Machine-learning estimates, not calculations

Q: What does ML-estimated HSE06 give for a complex of a Cu_Si substitution and an O atom occupying a Si site in α-quartz SiO2?
A: The binding energy when E_F lies at the conduction band's bottom is -3.13 eV.